crystal  space group  case  functional  remark  result
P63/mmc Ti(10-11) on I41/a CaMoO4(001)  -  -  ML-r2SCAN+rVV10 with HSE06 band edges  this method failed a lab check  electron injection barrier 0.4 eV
Hg3ZnS4  P-43m  calcium on the mercury site  ML-r2SCAN with HSE06 band edges  further charges may be stable  (+/0) thermodynamic transition level above the valence band edge 0.0 eV
beta-W  -  Ge as a dilute alloying solute  ML-DFT (r2SCAN)  -  dissolution energy from the elemental solute 0.8 eV
PbSbO2Cl  Cmcm  -  ML-r2SCAN+U and HSE06  -  clamped-ion dielectric permittivity ε(∞) 4.9
amorphous Hf51Sc31Al18 oxynitride with 50% N  -  -  ML-r2SCAN+rVV10  a learned potential made the glass  Young's modulus E 158 GPa
Na2AgAlAs2  Ibam  neutral arsenic vacancy, arsenic-rich environment  ML-r2SCAN+rVV10  -  ΔE_f 2.9 eV
Al5Ga5Te6P6 (11-20) surface  P63  -  ML-r2SCAN+rVV10  -  E_surf 0.7 J m⁻²
double-layer Ni2SbTe2  -  -  ML-r2SCAN+rVV10  this method failed a lab check  W_sep 0.42 J m⁻²
Na2AgSb  Cmcm  at 300 K  ML-r2SCAN+rVV10  -  phonon thermal conductivity of the isotopically pure crystal 1.4 W/(m K)
amorphous Hf50Si25La16Cu9 oxide  -  -  ML-DFT (r2SCAN)  a learned potential made the glass  zero-frequency dielectric constant 15
amorphous W84Al16 oxide  -  -  ML-r2SCAN+rVV10  a learned potential made the glass  Young's modulus E 39 GPa
MgIn2Sb  P42/mnm  (100) surface  ML-r2SCAN+rVV10  -  WF 4.1 eV
hexagonal Al5C3N(0001) on a hexagonal MoTe2(0001) substrate  -  -  ML-r2SCAN+rVV10 with HSE06 band edges  -  barrier height for holes going from Al5C3N to MoTe2 0.2 eV
amorphous Al55Hf40N5  -  -  ML-DFT (r2SCAN)  a learned potential made the glass  ΔE_form -0.3 eV per atom
junction between AgNbO3 and LaScO3, strained to SrTiO3 (001)  -  -  an ML model of a dielectric-dependent hybrid+SOC  this method failed a lab check  barrier height for holes going from AgNbO3 to LaScO3 0.9 eV
Ca8PtSn2  C2/m  (001) surface  ML-BEEF-vdW, on RPBE's structures  -  BEEF-vdW hydrogen adsorption energy E_ads -0.7 eV